Q: What does ML-r²SCAN shifted to the HSE06 gap give for monoclinic Sc2Ge2O7 (C2/m)?
A: The n_c(589 nm) is 1.83.

Task: estimate the ML-r²SCAN shifted to the HSE06 gap result for tetragonal Mg2BeCdGe4As4P4 (I-4).
Answer: n_c(589 nm) 3.77

Q: What does ML-r²SCAN shifted to the HSE06 gap give for rhombohedral ZnAl4As4S (R3m)?
A: The n_c(589 nm) is 3.00.

Task: estimate the ML-r²SCAN shifted to the HSE06 gap result for monoclinic SnP2O7 (C2/m).
Answer: n_c(589 nm) 1.63

Q: What does ML-r²SCAN shifted to the HSE06 gap + spin-orbit coupling give for monoclinic ZnPtCl6 (C2)?
A: The n_c(589 nm) is 2.22.

Task: estimate the ML-r²SCAN+rVV10 shifted to the HSE06 gap result for tetragonal C14H4N2O8Pt2 (P42/mnm).
Answer: n_c(589 nm) 2.06

Q: What does ML-r²SCAN shifted to the HSE06 gap give for ThZrF8 (P21/c)?
A: The n_c(589 nm) is 1.58.

Q: What does ML-r²SCAN shifted to the HSE06 gap give for antipovite (Cu5O2(PO4)2)?
A: The n_c(589 nm) is 1.95.

Task: estimate the ML-r²SCAN+rVV10 shifted to the HSE06 gap result for orthorhombic Rb3CuBr5 (Ibam).
Answer: n_c(589 nm) 1.77

Task: estimate the ML-r²SCAN+rVV10 shifted to the HSE06 gap result for orthorhombic Ra5In4S4Se7 (Imm2).
Answer: n_c(589 nm) 2.52

Q: What does ML-r²SCAN shifted to the HSE06 gap give for rhombohedral Na3SrOsN3 (R-3)?
A: The n_c(589 nm) is 2.34.

Task: estimate the ML-r²SCAN shifted to the HSE06 gap + spin-orbit coupling result for RbSr2BiF8 (I4/mmm).
Answer: n_c(589 nm) 1.60